According to ML-r2SCAN, LaLi4P3 (P4/mmm, No. 123) has an estimated Eg of 0.17 eV.